A fitted model's guesses for real and hypothetical materials (not calculations)

Fe2Pa (#166), (01-18) face by ML-RPBE => E_ads of OH (RPBE) -1.50 eV
Y3Al (P63/mmc), (0001) surface by an ML model of the study of adsorption in HSE06+D4 (starting from r²SCAN's structures) => H adsorption energy (HSE06+D4) -1.31 eV
Ir2FeRh (#63), (0 0 1) face by ML-RPBE => DFT-RPBE adsorption energy E_ads of H -0.45 eV
Ti2ReAl (P4/mmm), (212) surface by an ML model of the study of adsorption in HSE06 (starting from r²SCAN's structures) => HSE06 ΔE_ads(O) -2.76 eV
Ni2ScB2C (#139), (0 0 1) face by an ML model of the study of adsorption in HSE06 (starting from r²SCAN's structures) => HSE06 ΔE_ads(F) -1.41 eV
BeBa2As2 (#72), (1 0 1) face by an ML model of the study of adsorption in HSE06+D4 (starting from r²SCAN's structures) => S adsorption energy (HSE06+D4) -1.52 eV
CaVO4 (P21/c), (10-2) surface by ML-RPBE => E_ads of CO (RPBE) -0.38 eV
Bi2RuHf6 (#189), (10-10) face by an ML model of the study of adsorption in HSE06 (starting from r²SCAN's structures) => HSE06 ΔE_ads(H) -1.38 eV
PdSn (P63/mmc), (11-20) surface by ML-RPBE => E_ads of OH (RPBE) 0.15 eV
Zr3NbN2 (P63/mmc), (11-24) surface by ML-DFT-r2SCAN => adsorption energy of CO calculated with the r²SCAN functional -3.61 eV
Sc5Rh4Sn10 (P4/mbm), (100) surface by ML-RPBE => DFT-RPBE adsorption energy E_ads of Cl -1.96 eV
Ga3PdNa3 (#12), (0 0 1) face by an ML model of the study of adsorption in HSE06+D4 (starting from r²SCAN's structures) => O adsorption energy (HSE06+D4) -0.60 eV
AlScPbS4 (#12), (1 1 -2) face by ML-RPBE => DFT-RPBE adsorption energy E_ads of H 0.77 eV
Mo3ZnV4 (#47), (0 0 1) face by ML-RPBE => DFT-RPBE adsorption energy E_ads of H -0.79 eV
MnNi4Al3 (Im-3m), (100) surface by an ML model of the study of adsorption in HSE06+D4 (starting from r²SCAN's structures) => Cl adsorption energy (HSE06+D4) -2.14 eV
V3Ir (Pm-3n), (100) surface by ML-RPBE => DFT-RPBE adsorption energy E_ads of H -0.80 eV